Estimates for ideal, clean interfaces

Crystal, Method, Ideal work of separation [J/m2]
rosiaite-type PbSb2O6(11-20)/TiO2(101) (P42/mnm) interface, ML-estimated r²SCAN+rVV10, 1.19